compound; symmetry; case; method; remark; (0/1−) acceptor level above the valence band [eV]
ZnLa4As4S; R3m; As on S's site; ML-r2SCAN with HSE06 band edges; further charges may be stable; 0.00
AgCd2InSe4; I-42m; Eu on In's site; ML-HSE06; further charges may be stable; 0.73
AgMgAsO4; I-4, tetragonal; silver-on-magnesium antisite defect; ML-HSE06; further charges may be stable; 1.48
yttrium scandium telluride YScTe3; R3m, rhombohedral; yttrium-on-tellurium antisite defect; ML-DD-RSH-CAM; further charges may be stable; 0.98
IGZO (ZnInGaO4); R3m, rhombohedral; nitrogen atom occupying an oxygen lattice site; ML-DD-RSH-CAM; further charges may be stable; 3.53
rubidium dysprosium oxide RbDyO2; R-3m, rhombohedral; carbon atom occupying an oxygen lattice site; ML-HSE06; "further charges may be stable; 4f levels left out"; 3.48
MoSeS; P63mc; Mn on Mo's site; ML-r2SCAN+rVV10 with HSE06 band edges; further charges may be stable; 0.81
lanthanum magnesium zinc telluride La2MgZnTe5; Cmc21, orthorhombic; manganese atom occupying a zinc lattice site; ML-HSE06; further charges may be stable; 1.29